Estimated by a model fitted to DFT

P63/mmc Re(10-10) on Pbcn W2C(010) by estimated r2SCAN+rVV10 => ideal work of separation 5.44 J m-2
cubic FeNi$_{3}$ (100) deposited on monoclinic Ta$_{2}$O$_{5}$ (110) by estimated r2SCAN+rVV10 (remark: this method failed a lab check: work of separation) => ideal work of separation 1.55 J m-2
rhombohedral Bi (0001) deposited on bcc W (110) by estimated r2SCAN+rVV10 => ideal work of separation 1.52 J m-2
tetragonal WSi$_{2}$ (101) deposited on tetragonal BaTiO$_{3}$ (100) by estimated r2SCAN+rVV10 (remark: this method failed a lab check: work of separation) => ideal work of separation 1.81 J m-2